Estimates from a network trained on simulations for real and hypothetical materials (not simulated directly).

| formula | space group | functional | onset of direct absorption at 1 per μm [eV] |
|---|---|---|---|
| triclinic BaMnBr4 | P-1, no. 2 | ML-r2SCAN+rVV10 shifted to the HSE06 gap | 5.04 |
| Cs2GeP2 | Ibam | ML-r2SCAN+rVV10 shifted to the HSE06 gap | 2.33 |
| monoclinic Sr3Co2YO9 | C2, no. 5 | ML-r2SCAN+U shifted to the HSE06 gap | 1.56 |
| orthorhombic K2NaInP2 | Ibam, no. 72 | ML-r2SCAN+rVV10 shifted to the HSE06 gap | 2.06 |
| monoclinic KBa2PuO6 | P21/c, no. 14 | ML-r2SCAN shifted to the HSE06 gap | 3.64 |
| monoclinic CaLa2S3O13 | P21/m, no. 11 | ML-r2SCAN shifted to the HSE06 gap | 7.23 |
| monoclinic C26H16N8O2 | C2/c, no. 15 | ML-r2SCAN+rVV10 shifted to the HSE06 gap | 3.31 |
| monoclinic K2As2OF10 | P21/m, no. 11 | ML-r2SCAN shifted to the HSE06 gap | 7.17 |